Estimated by a model fitted to DFT

formula & functional & remark & ideal work of separation [J/m^2] \\
\hline
film of ZrAl$_3$(001) [I4/mmm] on ScNi$_2$(110) [Fd$\bar{3}$m] & ML-estimated r2SCAN+rVV10 & - & 4.1 \\
film of Y$_2$BiO$_2$(001) [I4/mmm] on MoSi$_2$(001) [I4/mmm] & ML-estimated r2SCAN+rVV10 & - & 2.7 \\
film of RhTe(10$\bar{1}$0) [P6$_3$/mmc] on TiSb$_2$(101) [I4/mcm] & ML-estimated r2SCAN+rVV10 & - & 1 \\
film of LiZnN(110) [F$\bar{4}$3m] on GeTe(110) [Fm$\bar{3}$m] & ML-estimated r2SCAN+rVV10 & - & 1 \\
film of TaSi$_2$(0001) [P6$_4$22] on Cu(100) [Fm$\bar{3}$m] & ML-estimated r2SCAN+rVV10 & - & 3.5 \\
film of Ta$_3$AlC$_2$(0001) [P6$_3$/mmc] on AlN(0001)A [P6$_3$mc] & ML-estimated r2SCAN+rVV10 & this method failed a lab check: work of separation & 4.4 \\
film of LaSe(100) [Fm$\bar{3}$m] on Mo$_2$N(001) [I4$_1$/amd] & ML-estimated r2SCAN+rVV10 & - & 1.9 \\
film of BaTe$_2$(112) [I4/mcm] on NaYS$_2$(0001) [R$\bar{3}$m] & ML-estimated r2SCAN+rVV10 & - & 0.6 \\
film of Sb$_2$Se$_3$(100) [Pnma] on PbBi$_2$S$_4$(001) [Pnma] & ML-estimated r2SCAN+rVV10 & - & 0.5 \\
Fm-3m Ir(110) on Cmcm ZrSi2(010) & ML-estimated r2SCAN+rVV10 & - & 6.1 \\
film of CrSb(0001) [P6$_3$/mmc] on Cu$_2$SnTe$_3$(101) [Imm2] & ML-estimated r2SCAN+rVV10 & - & 1.8 \\
film of Hf(10$\bar{1}$0) [P6$_3$/mmc] on Co$_2$Al$_9$(011) [P2$_1$/c] & ML-estimated r2SCAN+rVV10 & - & 3.8 \\
film of NbAu$_2$(11$\bar{2}$0) [P6/mmm] on WC(10$\bar{1}$0) [P$\bar{6}$m2] & ML-estimated r2SCAN+rVV10 & - & 3.9 \\
film of FeAl$_6$(001) [Cmcm] on Zr$_5$Ge$_3$(10$\bar{1}$0) [P6$_3$/mcm] & ML-estimated r2SCAN+rVV10 & - & 3.4 \\
film of Yb$_3$Si$_5$(10$\bar{1}$1) [P$\bar{6}$2m] on MoS$_2$(0001) [P6$_3$/mmc] & ML-estimated r2SCAN+rVV10 & this method failed a lab check: work of separation & 0.9 \\
film of LaInO$_3$(100) [Pnma] on Ge$_3$N$_4$(10$\bar{1}$0) [P31c] & ML-estimated r2SCAN+rVV10 & - & 2.1 \\
Pa-3 PdAs2(111) on P-6m2 TaN(10-10) & ML-estimated r2SCAN+rVV10 & - & 1.4 \\
film of Pt$_2$Si$_3$(0001) [P6$_3$/mmc] on Lu$_2$SiO$_5$(10$\bar{1}$) [C2/c] & ML-estimated r2SCAN+rVV10 & this method failed a lab check: work of separation & 1 \\
film of BaMg$_2$Sb$_2$(0001) [P$\bar{3}$m1] on SrCaSi(001) [Pnma] & ML-estimated r2SCAN+rVV10 & - & 1.3 \\
film of CuPN$_2$(100) [I$\bar{4}$2d] on LiC(101) [Immm] & ML-estimated r2SCAN+rVV10 & - & 1.3 \\
film of Zn$_2$V$_2$O$_7$(110) [C2/m] on TiO$_2$(101) [I4$_1$/amd] & ML-estimated r2SCAN+rVV10 & - & 1 \\
C2/m Hf2Te(001) on I4/m Zr5Te4(110) & ML-estimated r2SCAN+rVV10 & - & 1.4 \\
film of Ag$_3$PS$_4$(010) [Pmn2$_1$] on Ag$_3$AsS$_4$(010) [Pmn2$_1$] & ML-estimated r2SCAN+rVV10 & - & 0.6 \\
film of Ga$_2$AsP(001) [P$\bar{4}$m2] [zincblende (100)] on PbClF(001) [P4/nmm] & ML-estimated r2SCAN+rVV10 & - & 0.5 \\